crystal & space group & functional & remark & result \\
\hline
junction between β-AlIn0.5Ga0.5O3 and β-Al0.5In0.5GaO3, strained to β-Ga2O3 (−201) & - & an ML model of a dielectric-dependent hybrid+SOC & this method failed a lab check & band offset VBM(β-AlIn0.5Ga0.5O3) − VBM(β-Al0.5In0.5GaO3) -0.19 eV \\
Mg16SeS15 & #217 & ML-r²SCAN and r²SCAN+rVV10 & - & εs 6.31 \\
molybdenum monocarbide & #187 & ML-r²SCAN, quasi-harmonic to first order & - & direction-averaged linear expansion coefficient αL(300 K) computed with the r2SCAN functional 4.0 ×10⁻⁶ K⁻¹ \\
amorphous Sn66Zn12In12Al10 oxide & - & ML-r²SCAN+rVV10 & a learned potential made the glass & energy of formation -1.86 eV per atom \\